Estimates only: a machine-learned model predicted what each named method would give, and no value below is a calculation or measurement. Some random noise has been added.

For Si containing one gold atom in an interstitial position attached to a dopant-vacancy complex of composition Bi2V (remark: all defects neutral), the binding energy of the added interstitial expected from surrogate DFT-HSE06 is 3.6 eV.
Checked the surrogate DFT-r2SCAN segregation energy per atom (most stable interface position minus a position inside the semiconductor) for substitutional carbon at the buried interface of Y₀.₉Hf₀.₁O₁.₅₅-covered SiGe₃(001) (remark: an idealized interface; a learned potential made the glass) and got -1.19 eV.
In surrogate DFT-r2SCAN, the work of separation associated with the CoAl(110)-on-TaN(112̄0) (ε-TaN structure) interface carrying 6.4 atoms/nm² of fluorine (remark: not checked against measurements) is 0.36 J m⁻².
The surrogate DFT-r2SCAN result for the work of adhesion (energy per area to part the interface into relaxed surfaces, leaving the impurity where the energy is lower) of YF₃(010) (β-YF3 type) covered first with 13.3 atoms/nm² of silicon and then with Nb(110) (remark: not checked against measurements) is about 0.1 J m⁻².
When the Li–Pt complex (Li_{i}–Pt_{i}) in diamond cubic Si is treated with surrogate DFT-HSE06, the binding energy of the complex (positive means attraction) for neutral pair from neutral constituents is 0.79 eV.
Modelling a Zr(B)-Au(i) pair in zinc-blende BN with surrogate DFT-HSE06, one finds that the binding energy for neutral pair from neutral constituents (positive means attraction) is 3.8 eV.
The surrogate r2SCAN+rVV10 result for the relaxed separation work (lower of the values for leaving the impurity on the film or on the substrate) of NiAl(110)/NiSi₂(110) (fluorite type) with chromium impurities at 8.8e14 cm⁻² between film and substrate (remark: this method has passed no lab check, and failed one on pairs that react) is about 2.8 J m⁻².
For the carbon interstitial at the plane of contact between CoSi₂ and Ge(110) (remark: an idealized interface), the minimum segregation energy (interface minus semiconductor interior, at the most favourable site) expected from surrogate DFT-r2SCAN is about -1.6 eV.
Within surrogate DFT-HSE06, the E_b (isolated defects minus complex) for neutral defects for the Zr-Bi pair (Zrᵢ–Bi_N) in wurtzite aluminium nitride (P6₃mc) comes to 1.1 eV.
